AgInSeS (Cc, no. 9), Mn at the In position (Mn(In)), growth conditions giving the lowest defect formation energy / ML-r2SCAN+rVV10 with HSE06 band edges (remark: further charges may be stable) / defect formation energy E^f for a mid-gap Fermi level: 0.56 eV
antifluorite beryllium carbide, Cl interstitial (Clᵢ), growth conditions giving the lowest defect formation energy / ML-r2SCAN with HSE06 band edges (remark: further charges may be stable) / defect formation energy E^f for a mid-gap Fermi level: 8.57 eV
HfO2 (Pbca), interstitial H, in the growth that favours it most / ML-r2SCAN with HSE06 band edges (remark: further charges may be stable) / defect formation energy E^f for a mid-gap Fermi level: 1.13 eV
Rb9InB2P6 (I-42m), P vacancy, in the growth that favours it most / ML-r2SCAN+rVV10 with HSE06 band edges (remark: further charges may be stable) / defect formation energy E^f for a mid-gap Fermi level: 1.32 eV